Calculated results with some random noise added

Crystal  Case  Functional  Energy barrier for diffusion (excluding formation) (along [0 0 1]) [eV]
wurtzite AlN  +1 state of Li atom at an interstitial site  approximate r2SCAN  1.58